Cu5 Mg1 Pt3 Ti1 (space group P2, monoclinic) was studied in ML-r2SCAN, where its plasma energy equals 3.7 eV.
amorphous As–Sb–Se (15 at.% As, 29 at.% Sb and 56 at.% Se) was studied in ML-r2SCAN with HSE06's shift (remark: a learned potential made the glass; this method failed a lab check), where its predicted Tauc gap equals 1.3 eV.
Within ML-r2SCAN with hybrid band edges, amorphous Y0.6Si0.4O1.46N0.16 on 4H-SiC (remark: a learned potential made the glass; this method failed a lab check) is found to have a CBO (insulator − the semiconductor) of 1.2 eV.
Within ML-PBEsol, Sc3ZrN (space group P63/mmc) is found to have a room-temperature resistivity of 87 μΩ cm.
a-SiO₂/a-HfO₂ (oxide layer: 75% Sc + 25% Bi) was studied in ML-r2SCAN (remark: a learned potential made the glass; this method failed a lab check; the HfO2 is largely crystalline), where its Vth shift equals -0.31 V.
Within ML-r2SCAN with HSE06 band edges, a Hᵢ center in silicon (space group P6₃/mmc, hexagonal) (under the most favorable growth conditions for the defect) (remark: further charges may be stable) is found to have a formation energy for EF in the middle of the band gap of 2.3 eV.
Within ML-r2SCAN+rVV10, Pb₃O₄(100) with a monoclinic HfZrO₄(001) [ferroelectric hafnia (100)] overlayer (remark: this method failed a lab check) is found to have a work of separation W_sep of 1.3 J/m2.
Co₂FeGa(111) on a NdRhO₃(001) substrate was studied in ML-r2SCAN+rVV10 with HSE06 band edges (remark: this method failed a lab check; 4f levels left out), where its electron injection barrier equals 1.0 eV.
Ag1 Rb1 Se2 (space group R3̄m, rhombohedral) was studied in ML-r2SCAN, where its shear modulus of elasticity equals 12 GPa.
A dilute S solute in iridium (space group Fm3̄m, cubic) was studied in ML-r2SCAN, where its ΔH_sol (elemental solute reference) equals 2.8 eV.
Within ML-HSE06+SOC, the Cd₀.₃₁₂₅Hg₀.₆₈₇₅Te/Hg₀.₅Cd₀.₅Se₀.₀₆₂₅Te₀.₉₃₇₅ interface, pseudomorphic on MgSe₀.₁₂₅Te₀.₈₇₅(110) (remark: this method failed a lab check) is found to have a VBO (first layer − the second layer) of 0.1 eV.
Ni/InP(100) was studied in ML-r2SCAN, where its interfacial energy σ equals -0.1 J/m2.
amorphous As11Se55Te34 was studied in ML-r2SCAN+rVV10 (remark: a learned potential made the glass), where its formation energy equals 0.1 eV atom⁻¹.
the LaSc₀.₂₅Ga₀.₇₅O₃/KTaO₃ interface, pseudomorphic on CaZrO₃(001) was studied in an ML model of a dielectric-dependent hybrid+SOC (remark: this method failed a lab check), where its CBO (second layer − the first layer) equals -2.7 eV.
Ga1 Sc1 Zn2 (space group Fm3̄m, cubic) was studied in ML-LDA, where its E_f equals -0.4 eV atom⁻¹.
F3 Ga2 H3 (space group R32, rhombohedral) was studied in ML-r2SCAN, where its bulk modulus B0 equals 32 GPa.
A Ti_La center in La2 O5 Ti1 (space group Pnma, orthorhombic) was studied in ML-r2SCAN with HSE06 band edges (remark: further charges may be stable), where its (0/-1) charge transition level above the VBM equals 4.9 eV.
Within ML-r2SCAN, P2 Sc3 (space group Pnma, orthorhombic) is found to have a room-temperature resistivity of 74 μΩ cm.
Within ML-r2SCAN+U and HSE06, Al1 In1 O5 Sr2 (space group C2, monoclinic) is found to have an optical permittivity ε_opt of 3.3.
ordered Sr₀.₅Ca₀.₅Se (space group C2/m, monoclinic) was studied in ML-r2SCAN+rVV10, where its electron effective mass equals 0.4 mₑ.
Within ML-r2SCAN with HSE06 band edges, a F_O center in O12 Pd1 Sr4 Ti3 (space group P1̄, triclinic) (under the most favorable growth conditions for the defect) (remark: further charges may be stable) is found to have a formation energy for EF in the middle of the band gap of -0.1 eV.
Within ML-r2SCAN+rVV10 with HSE06 band edges, R-3m MgAl2Se4(0001) on P21 HfZrO4(10-2) [ferroelectric hafnia (210)], fit 2 is found to have a VBO (film − the substrate) of 1.8 eV.
a CrIr gate electrode on amorphous Al₂O₃, with 2 interfacial O atoms per nm² was studied in ML-r2SCAN (remark: a learned potential made the glass), where its unrelaxed Wad equals 2.1 J/m2.
Within ML-HSE06, rubidium perbromate (space group Pnma, orthorhombic) is found to have an optical permittivity ε_opt of 2.3.
Within ML-r2SCAN, a (201̄)-oriented Ge4 La3 Pt12 Sb3 surface (space group C2/m, monoclinic) is found to have a work function of 4.2 eV.
Bi(0001) in contact with N-ended ε-Fe2N-structured Ta₂N(1̄21̄1) was studied in ML-r2SCAN+rVV10 (remark: this method failed a lab check), where its work of separation W_sep equals 1.3 J/m2.
Within an ML model of the study of a defect (r2SCAN+rVV10, against HSE06's band edges), a Mn_Zn center in I8 Ru1 Zn3 (space group P6₃mc, hexagonal) (remark: further charges may be stable) is found to have a formation energy of the defect with the Fermi level at mid-gap, under growth conditions that favour it of -0.1 eV.
Within ML-r2SCAN with HSE06 band edges, EuSi₂/Si(100) (remark: this method failed a lab check) is found to have an electron injection barrier of 0.5 eV.
Within ML-r2SCAN+rVV10, Be2 Cs2 S3 (space group C2/c, monoclinic) is found to have an electron effective mass of 0.8 mₑ.
In0.5625Al0.0625Ga0.375As/In0.0625Al0.375Ga0.5625As0.1875Sb0.8125 on InAs(110) was studied in ML-HSE06+SOC (remark: this method failed a lab check), where its CBO (second layer − the first layer) equals 1.1 eV.
Ca4 Ge6 Ir7 (space group Im3̄m, cubic) was studied in ML-r2SCAN, where its plasma energy equals 2.8 eV.
amorphous Ge–Si–Se (29 at.% Ge, 12 at.% Si and 59 at.% Se) was studied in ML-HSE06 (remark: a learned potential made the glass), where its predicted band gap excluding tail states equals 2.3 eV.